Predictions of a model fitted to DFT for known or invented materials.

Calculations on two-layer MnAs$_{2}$Te$_{4}$ with ML-r2SCAN+rVV10 (remark: this method failed a lab check) yield a reversible work of separation per unit interface area of 0.332 J/m^2.
Calculations on two-layer AlSe with ML-r2SCAN+rVV10 (remark: this method failed a lab check) yield a reversible work of separation per unit interface area of 0.224 J/m^2.